Estimates from a network trained on simulations for possibly hypothetical materials (not simulated directly)

ML-r2SCAN with HSE06's shift run on amorphous Ti72W28 oxide (remark: a learned potential made the glass; this method failed a lab check) finished: predicted optical band gap (Tauc) = 3.97 eV
ML-r2SCAN with HSE06's shift run on amorphous tantalum aluminum oxynitride (Ta₀.₉₂Al₀.₀₈O₁.₁₆N₀.₈₄) (remark: a learned potential made the glass; this method failed a lab check) finished: predicted optical band gap (Tauc) = 3.31 eV
ML-r2SCAN with HSE06's shift run on a-P₀.₄₇Ti₀.₃₆Ca₀.₁₇O₂.₀₆ (remark: a learned potential made the glass; this method failed a lab check) finished: predicted optical band gap (Tauc) = 4.31 eV
ML-r2SCAN with HSE06's shift run on amorphous germanium silicon oxynitride (Ge₀.₆₅Si₀.₃₅O₁.₇₉₇N₀.₁₃₅) (remark: a learned potential made the glass; this method failed a lab check) finished: predicted optical band gap (Tauc) = 4.79 eV
ML-r2SCAN with HSE06's shift run on a-Si₀.₄₇Al₀.₂₈S₀.₂₅ (remark: a learned potential made the glass; this method failed a lab check) finished: predicted optical band gap (Tauc) = 1.78 eV
ML-r2SCAN with HSE06's shift run on a-BYOx (B:Y = 88:12) (remark: a learned potential made the glass; this method failed a lab check) finished: predicted optical band gap (Tauc) = 7.12 eV
ML-r2SCAN with HSE06's shift run on amorphous Sb27Se55Te18 (remark: a learned potential made the glass; this method failed a lab check) finished: predicted optical band gap (Tauc) = 0.95 eV
ML-r2SCAN with HSE06's shift run on a-Sb₀.₄₆Ag₀.₄₃Si₀.₁₁ (remark: a learned potential made the glass; this method failed a lab check) finished: predicted optical band gap (Tauc) = 0.55 eV
ML-r2SCAN with HSE06's shift run on a-Nb₀.₈₂Zr₀.₁₈Ox (remark: a learned potential made the glass; this method failed a lab check) finished: predicted optical band gap (Tauc) = 4.19 eV
ML-r2SCAN with HSE06's shift run on a-Ta₀.₇₆Hf₀.₁₄Nb₀.₁Ox (remark: a learned potential made the glass; this method failed a lab check) finished: predicted optical band gap (Tauc) = 4.55 eV
ML-r2SCAN with HSE06's shift run on amorphous Zr55Si34Hf11 oxide (remark: a learned potential made the glass; this method failed a lab check) finished: predicted optical band gap (Tauc) = 5.40 eV
ML-r2SCAN with HSE06's shift run on a-Te₀.₆₆Se₀.₂₅As₀.₀₉ (remark: a learned potential made the glass; this method failed a lab check) finished: predicted optical band gap (Tauc) = 0.62 eV